Neural-network predictions for known or invented materials (not simulated directly).

1. C15H13Cl3N3NdO (P-1): ML-DFT-r2SCAN effective hole mass 7.3 m0